A fitted model's guesses:

crystal & functional & interface dipole (ID) [eV] \\
\hline
Sr2NBr(0001) (R-3m) on GaN(111)A (F-43m), fit 2 & ML-r²SCAN+rVV10 & -0.18 \\
P-3m1 Sc2C(0001) on Fm-3m ZrO2(110), fit 2 & ML-r²SCAN+rVV10 & 2.21 \\
SrNb4O6(001) (P4/mmm) on BaHCl(001) (P4/nmm) & ML-r²SCAN+rVV10 & -0.15 \\
P6/mmm LaCu2(10-11) on Fm-3m PbS(110) & ML-r²SCAN+rVV10 & -0.76 \\
MnGa(001) (P4/mmm) on InSb(110) (F-43m) & ML-r²SCAN+rVV10 & -0.19 \\
AgGaS2(101) (I-42d) on RuGa2(111) (Fddd) & ML-r²SCAN+rVV10 & 0.61 \\
NdOCl(001) (P4/nmm) on Ca3GeO(110) (Imma) & ML-r²SCAN+rVV10 & 0.02 \\
ScGe2(010) (Cmcm) on Si3N4(10-10) (P31c) & ML-r²SCAN+rVV10 & -0.79 \\
CoSi2(111) (Fm-3m) on SrTiO3(100) (Pm-3m) & ML-r²SCAN+rVV10 & 1.25 \\
YSi2(10-11) (P6/mmm) on AlAs(110) (F-43m) & ML-r²SCAN+rVV10 & -0.53 \\
Ir(111) (Fm-3m) on KCl(100) (Fm-3m) & ML-r²SCAN+rVV10 & 2.00 \\
RbF(100) (Fm-3m) on MoTe2(0001) (P63/mmc) & ML-r²SCAN+rVV10 & -0.36 \\
MoP(10-10) (P-6m2) on CdTe(100) (F-43m) & ML-r²SCAN+rVV10 & 0.43 \\
YMg(110) (Pm-3m) on AgCu2PS4(010) (Pmn21) & ML-r²SCAN+rVV10 & -1.18 \\
HfW2(110) (Fd-3m) on GeO2(110) (P42/mnm) & ML-r²SCAN+rVV10 & -1.84 \\
Ca2SnO4(010) (Pbam) on Ba5Ta4O15(0001) (P-3m1) & ML-r²SCAN+rVV10 & 1.19 \\
Pm-3m LaMg(111) on P63mc BeO(10-10) & ML-r²SCAN+rVV10 & -0.17 \\
PbSb2O6(10-11) (P-31m) on ZnF2(100) (P42/mnm) & ML-r²SCAN+rVV10 & -0.71 \\
Fe4N(100) (Pm-3m) on Si(100) (Fd-3m), fit 3 & ML-r²SCAN+rVV10 & -0.55 \\
P63/mmc Ti3Al(10-10) on Fm-3m Na2S(111) & ML-r²SCAN+rVV10 & 2.31 \\
SrO(100) (Fm-3m) on NaCl(100) (Fm-3m) & ML-r²SCAN+rVV10 & -0.70 \\
NbFeSb(110) (F-43m) on BaSrTi2O6(100) (I4mm) [perovskite (110)] & ML-r²SCAN+rVV10 & 0.48 \\
InSe(0001) (P-6m2) on GeAsSe(001) (Pnna) & ML-r²SCAN+rVV10 & 0.06 \\
MgIn2S4(100) (Fd-3m) on As2S3(010) (P21/c) & ML-r²SCAN+rVV10 & 0.35 \\
Pm-3m KMgF3(100) on R3m Sb2TeSe2(0001) & ML-r²SCAN+rVV10 & 0.33 \\
Ba2ZnAs2(010) (Ibam) on SrAgP(10-10) (P63/mmc) & ML-r²SCAN+rVV10 & -1.19 \\
HfGe2(010) (Cmcm) on WO3(001) (P4/nmm) & ML-r²SCAN+rVV10 & -2.23 \\
ScSe(100) (Fm-3m) on K2HgO2(001) (I4/mmm) & ML-r²SCAN+rVV10 & 1.50 \\
NaScO2(10-14) (R-3m) on MoS2(0001) (P63/mmc) & ML-r²SCAN+rVV10 & -0.26 \\
LaCuO2(01-12) (R-3m) on TeO3(01-12) (R-3c) & ML-r²SCAN+rVV10 & -3.64 \\
GaP(110) (F-43m) on Ag2GeO3(011) (P212121) & ML-r²SCAN+rVV10 & 0.23 \\
TiRe(100) (Pm-3m) on Ge2Sb2Te5(0001) (P-3m1) & ML-r²SCAN+rVV10 & 0.16 \\